crystal; symmetry; system; theory; remark; result
interface between Hf0.6Si0.4O1.22N0.52 and Si; -; -; ML-r²SCAN with hybrid band edges; "a learned potential made the glass; this method failed a lab check"; electron barrier height 1.4 eV
Zn3TeSe2; Immm; (010) surface; ML-r²SCAN+rVV10; -; specific surface energy 0.4 J m⁻²
TaB(010) on K2MgH4(001); -; -; ML-r²SCAN+rVV10; this method failed a lab check; work of separation 1.1 J m⁻²
In4As3P; P-43m; substitutional Sn on the As site, in the growth regime where the defect forms most readily; ML-r²SCAN+rVV10 with HSE06 band edges; further charges may be stable; ΔH_f (E_F = E_VBM + E_g/2) 1.0 eV
CaHf0.25Sn0.75O3/LaScO3 on SrSnO3(001); -; -; an ML model of a dielectric-dependent hybrid + SOC; this method failed a lab check; valence band offset E_v(CaHf0.25Sn0.75O3) − E_v(LaScO3) -0.7 eV
a-SiO2/PO_x/a-HfO2 (3.6×10¹⁴ P atoms/cm² in the interlayer); -; -; ML-r2SCAN; "a learned potential made the glass; this method failed a lab check; the HfO2 is largely crystalline"; shift in threshold voltage -0.48 V
ScTl2Zn4Rh8Au; I4/mmm; -; ML-r2SCAN; -; heat of formation -0.3 eV/atom
Cs2Rb2MgAs2; R-3m; -; ML-r²SCAN+rVV10; -; m_h* 1.9 m_e
Mn; I-43m; dilute Mg dopant; ML-r2SCAN; -; heat of solution ΔH_sol from the pure element 0.2 eV
amorphous Ga0.38Si0.35Hf0.27Ox; -; -; ML-r²SCAN+rVV10; a learned potential made the glass; formation energy E_f -2.8 eV/atom
Ho3CrC3; Cmcm; (150) surface; ML-r2SCAN; -; vacuum work function 3.1 eV
GeAs3Mg6; R3; (11-20) surface; ML-r²SCAN+rVV10; -; specific surface energy 0.8 J m⁻²